AgSn<sub>2</sub>F<sub>5</sub> [No. 71] by ML-r2SCAN shifted to the HSE06 gap -> birefringence at 589 nm 0.095
Na3LaU2N6 [C2/m] by ML-r2SCAN shifted to the HSE06 gap -> birefringence at 589 nm 0.60
RbY<sub>2</sub>Ag<sub>3</sub>Te<sub>5</sub> [No. 63] by ML-r2SCAN+rVV10 shifted to the HSE06 gap -> birefringence at 589 nm 0.26
Li3Ag3CdCl8 [R-3m] by ML-r2SCAN shifted to the HSE06 gap -> birefringence at 589 nm 0.0128
RaZnV<sub>2</sub>O<sub>7</sub> [No. 14] by ML-r2SCAN shifted to the HSE06 gap -> birefringence at 589 nm 0.069
rhombohedral ScF<sub>3</sub> [No. 167] by ML-r2SCAN shifted to the HSE06 gap -> birefringence at 589 nm 0.0035
RbMnIBr<sub>6</sub> [No. 8] by ML-r2SCAN+U+rVV10 shifted to the HSE06 gap -> birefringence at 589 nm 0.68
RbYNpBi<sub>3</sub>Te<sub>8</sub> [No. 15] by ML-r2SCAN+rVV10 shifted to the HSE06 gap -> birefringence at 589 nm 0.73